Machine-learning estimates, not calculations

alpha-Al2O3 (R-3c), Na on Al's site next to Sr on Al's site
functional: surrogate hybrid DFT (HSE06)
remark: shallow levels aren't counted
(0/-) defect level above the top of the valence band: 1.37 eV

α-quartz O2Si (P3221, No. 154), nearest-neighbor F_O–Cu_i pair
functional: ML-predicted hybrid DFT (HSE06)
remark: shallow levels aren't counted
(2+/0) defect level above the top of the valence band: 3.35 eV

monoclinic HfO2, nearest-neighbor Cu_i–O_i pair
functional: ML-hybrid DFT (HSE06)
remark: shallow levels aren't counted
(2+/0) defect level above the top of the valence band: 1.87 eV

wurtzite AlN (P63mc, No. 186), nearest-neighbor Hf_Al–K_i pair
functional: ML-estimated hybrid DFT (HSE06)
remark: shallow levels aren't counted
(2+/+) defect level above the top of the valence band: 4.15 eV

wurtzite GaN (P63mc), Ag on Ga's site next to interstitial N
functional: ML-predicted hybrid DFT (HSE06)
remark: shallow levels aren't counted
(2+/+) defect level above the top of the valence band: 0.36 eV

α-BeO, nearest-neighbor Ca_Be–Y_Be pair
functional: estimated hybrid DFT (HSE06)
remark: shallow levels aren't counted
(+/-) defect level above the top of the valence band: 7.9 eV

sinoite (N2OSi2), nearest-neighbor Cd_Si–Sc_Si pair
functional: ML-predicted hybrid DFT (HSE06)
remark: shallow levels aren't counted
(2-/3-) defect level above the top of the valence band: 3.22 eV

bixbyite O3Sc2, nearest-neighbor Cd_Sc–Ge_Sc pair
functional: ML-hybrid DFT (HSE06)
remark: shallow levels aren't counted
(+/0) defect level above the top of the valence band: 0.88 eV

cubic diamond (C), nearest-neighbor Be_C–Cl_i pair
functional: ML-estimated hybrid DFT (HSE06)
remark: shallow levels aren't counted
(+/0) defect level above the top of the valence band: 1.27 eV

cubic AsGa, nearest-neighbor Hf_Ga–I_As pair
functional: ML-predicted hybrid DFT (HSE06)
remark: shallow levels aren't counted
(+/0) defect level above the top of the valence band: 1.27 eV

β-N4Si3 (P63/m, No. 176), nearest-neighbor Li_Si–Ti_Si pair
functional: surrogate hybrid DFT (HSE06)
remark: shallow levels aren't counted
(+/0) defect level above the top of the valence band: 0.27 eV

4H-CSi (P63mc, No. 186), nearest-neighbor La_C–Sn_Si pair
functional: ML-hybrid DFT (HSE06)
remark: shallow levels aren't counted
(+/0) defect level above the top of the valence band: 1.63 eV